Surrogate-model predictions

[ML-predicted r2SCAN+rVV10] tetragonal zirconia-structured ZrO2(001)/Ce(001) interface (remark: this method failed a lab check: a work of adhesion's change between two substrates): work of separation = 1.89 J/m²
[ML-predicted r2SCAN+rVV10] fcc Pd(100)/tetragonal HfO2(100) interface (remark: this method failed a lab check: work of separation): work of separation = 1.46 J/m²